According to ML-r2SCAN, crystalline Ti on top of ZrO2, with 2 O/nm² at the interface (remark: a learned potential made the glass; this method failed a lab check) has an effective work function of the metal on the dielectric of 3.52 eV.
At the ML-r2SCAN level, W3Ba on amorphous HfO2 with 4.5 O/nm² between them (remark: a learned potential made the glass; this method failed a lab check) shows an effective work function of the metal on the dielectric of 3.38 eV.
At the ML-r2SCAN level, crystalline TaTiN2 on top of HfO2, with 7 O/nm² at the interface (remark: a learned potential made the glass; this method failed a lab check) shows an effective work function of the metal on the dielectric of 5.18 eV.
At the ML-r2SCAN level, Ta3Si on top of Al2O3, with 7 O/nm² at the interface (remark: a learned potential made the glass; this method failed a lab check) shows an effective work function of the metal on the dielectric of 4.33 eV.
According to ML-r2SCAN, crystalline HfTa on amorphous ZrO2 (remark: a learned potential made the glass; this method failed a lab check) has an effective work function of the metal on the dielectric of 3.63 eV.
According to ML-r2SCAN, W3Sn on top of ZrO2 (remark: a learned potential made the glass; this method failed a lab check) has an effective work function of the metal on the dielectric of 4.30 eV.
At the ML-r2SCAN level, Hf3La on top of Al2O3 (remark: a learned potential made the glass; this method failed a lab check) shows an effective work function of the metal on the dielectric of 3.44 eV.
According to ML-r2SCAN, crystalline Hf3TiC4 on top of Al2O3, with 4.5 O/nm² at the interface (remark: a learned potential made the glass; this method failed a lab check) has an effective work function of the metal on the dielectric of 3.65 eV.
According to ML-r2SCAN, Si3Zn on top of HfO2 (remark: a learned potential made the glass; this method failed a lab check) has an effective work function of the metal on the dielectric of 3.65 eV.
According to ML-r2SCAN, crystalline NbYC2 on top of ZrO2 (remark: a learned potential made the glass; this method failed a lab check) has an effective work function of the metal on the dielectric of 3.79 eV.
According to ML-r2SCAN, largely disordered BaTa on top of HfO2 (remark: a learned potential made the glass; this method failed a lab check) has an effective work function of the metal on the dielectric of 3.26 eV.
At the ML-r2SCAN level, crystalline Mo3VC4 on top of Al2O3, with 4.5 O/nm² at the interface (remark: a learned potential made the glass; this method failed a lab check) shows an effective work function of the metal on the dielectric of 4.44 eV.
At the ML-r2SCAN level, crystalline W3SbNb4 on top of ZrO2, with 4.5 O/nm² at the interface (remark: a learned potential made the glass; this method failed a lab check) shows an effective work function of the metal on the dielectric of 4.03 eV.
According to ML-r2SCAN, Ba3Cu on amorphous HfO2 (remark: a learned potential made the glass; this method failed a lab check) has an effective work function of the metal on the dielectric of 3.25 eV.
According to ML-r2SCAN, largely disordered HfPt on top of ZrO2 (remark: a learned potential made the glass; this method failed a lab check) has an effective work function of the metal on the dielectric of 3.66 eV.
According to ML-r2SCAN, Hf3Pd on top of ZrO2 (remark: a learned potential made the glass; this method failed a lab check) has an effective work function of the metal on the dielectric of 3.69 eV.